Co1 Ni1 Se14 in P4/mmm
functional: ML-DFT-r2SCAN
plasma energy: 2.19 eV

Cs2RbK6P3 in P-3m1
functional: ML-DFT-r2SCAN
rigidity modulus: 7.7 GPa

B2 C5 Ge2 Hf10 Sn2 in P$\bar{6}$m2
functional: ML-DFT-r2SCAN
plasma energy: 4.05 eV

junction between Ga$_{0.3125}$Al$_{0.6875}$N and In$_{0.3125}$Al$_{0.5625}$Ga$_{0.125}$N (substrate: Mg$_{0.0625}$Zn$_{0.9375}$O(0001))
functional: ML-HSE06 with spin–orbit coupling
remark: this method failed a lab check
conduction band lineup (In$_{0.3125}$Al$_{0.5625}$Ga$_{0.125}$N measured from Al$_{0.6875}$Ga$_{0.3125}$N): -1.01 eV

Au(111)/SrO(110) interface
functional: ML-r²SCAN+rVV10 with HSE06 band edges
E$_{c}$ − E$_{F}$ at the interface: 2.49 eV

amorphous Zr$_{0.6}$Ga$_{0.4}$O$_{1.54}$N$_{0.17}$–GaN interface
functional: ML-r²SCAN with hybrid band edges
remark: a learned potential made the glass; this method failed a lab check
conduction band offset (Zr$_{0.6}$Ga$_{0.4}$O$_{1.54}$N$_{0.17}$ relative to GaN): 1.25 eV

As4 Br6 F7 O1 Rb3 in P1
functional: ML-DFT-HSE06
optical dielectric constant: 2.65

Bi2 Pb2 Po2 S3 in P1
functional: ML-r²SCAN and HSE06
optical dielectric constant: 17.8

P3 Sc4 Zn1 in Cmmm
functional: ML-DFT-r2SCAN
rigidity modulus: 55 GPa

YPtCu in Pnma, (101) surface
functional: ML-DFT-r2SCAN
E$_{surf}$: 1.28 J/m²

P63/mmc Zn(10-10) on P-3m1 Sm2O2Se(01-11)
functional: ML-r²SCAN+rVV10 with HSE06 band edges
remark: this method failed a lab check; 4f levels left out
E$_{c}$ − E$_{F}$ at the interface: 1.19 eV

Au1 P1 Si1 in C2
functional: ML-r²SCAN+rVV10
rigidity modulus: 54 GPa

Al alloyed with I (T = 550 K)
functional: ML-DFT-r2SCAN
free energy of grain boundary segregation: -1.79 eV

C4 Cr3 Zn1 in Pm$\bar{3}$m
functional: ML-DFT-r2SCAN
room-temperature resistivity: 49 micro-ohm cm

Ag1 K1 P2 S8 Sb2 in P2$_{1}$
functional: ML-r²SCAN+rVV10
estimated bandgap energy: 2.05 eV

amorphous SiO$_{2}$/HfO$_{2}$ stack with an oxide layer whose cations are 75% lithium and 25% holmium
functional: ML-DFT-r2SCAN
remark: a learned potential made the glass; this method failed a lab check; the HfO2 is largely crystalline
threshold-voltage change (ΔV$_{TH}$): -0.757 V

amorphous La$_{2}$Si$_{2}$O$_{7}$–InP interface
functional: ML-r²SCAN with hybrid band edges
remark: a learned potential made the glass; this method failed a lab check
conduction band offset (La$_{2}$Si$_{2}$O$_{7}$ relative to InP): 3.34 eV

In0.3125Ga0.6875As0.1875Sb0.8125/MgS0.5Se0.0625Te0.4375 on GaSb(001)
functional: ML-HSE06 with spin–orbit coupling
remark: this method failed a lab check
conduction band lineup (MgS$_{0.5}$Se$_{0.0625}$Te$_{0.4375}$ measured from In$_{0.3125}$Ga$_{0.6875}$As$_{0.1875}$Sb$_{0.8125}$): 0.92 eV

Ge1 Na2 S4 Sn1(11$\bar{1}$) slab in C2/c
functional: ML-r²SCAN+rVV10
E$_{surf}$: 0.34 J/m²

Cs2 Pb2 Pt1 Sn1 Th1 in F$\bar{4}$3m
functional: ML-r²SCAN and r²SCAN+rVV10
static ε$_{r}$: 24.1

Ba0.5Sr0.5ZrO3/Ba0.5Sr0.5HfO3 on LaInO3(001)
functional: an ML model of a dielectric-dependent hybrid with spin–orbit coupling
remark: this method failed a lab check
valence band lineup (Ba$_{0.5}$Sr$_{0.5}$ZrO$_{3}$ measured from Ba$_{0.5}$Sr$_{0.5}$HfO$_{3}$): 0.00 eV

monolayer h-BN/NbSe$_{2}$ interface
functional: ML-r²SCAN+rVV10 with HSE06 band edges
remark: this method failed a lab check
E$_{c}$ − E$_{F}$ at the interface: 3.99 eV

Ag1 Ba1 P1 in P$\bar{6}$m2
functional: ML-DFT-r2SCAN
formation energy from the elements: -0.84 eV per atom

Cs1 Fe3 O6 Sr1 in Pmmn
functional: ML-r²SCAN+U
compression modulus: 60 GPa

amorphous zinc germanium oxynitride (Zn$_{0.85}$Ge$_{0.15}$O$_{0.88}$N$_{0.18}$)
functional: ML-r²SCAN+rVV10
remark: a learned potential made the glass
mass density: 5.32 g/cm³

Pd2Cu9Au in P4/mmm, (102) surface
functional: ML-DFT-r2SCAN
E$_{surf}$: 1.60 J/m²

Cu5 O4 Y1(10$\bar{1}$0) slab in P$\bar{3}$m1
functional: ML-DFT-r2SCAN
E$_{surf}$: 0.63 J/m²

C3 Ta2 Ti1 in I4/mmm
functional: ML-DFT-r2SCAN
formation energy from the elements: -0.86 eV per atom

La2SnS5 in Pbam, Al on Sn's site, in the growth that favours it most
functional: ML-r²SCAN with HSE06 band edges
remark: further charges may be stable
energy of defect formation with the Fermi level at the gap centre: 1.03 eV

Ga1 N1 Sc3 in Pm$\bar{3}$m
functional: ML-DFT-r2SCAN
room-temperature resistivity: 22.3 micro-ohm cm

Au1 La11 O26 Pb1 Ta3 in P1
functional: ML-DFT-r2SCAN
estimated bandgap energy: 0.75 eV

Er1 F1 Mo1 O4 in P2$_{1}$/c, vacant Er site (Va$_{Er}$), defect formation energy minimized over growth conditions
functional: ML-r²SCAN with HSE06 band edges
remark: further charges may be stable
energy of defect formation with the Fermi level at the gap centre: 4.82 eV